Output of a DFT surrogate.

Sc₂ZnAl₃ (Pmm2), neutral Zn-site vacancy (V_Zn), Zn-rich conditions | ML-r2SCAN meta-GGA | formation enthalpy: 1.8 eV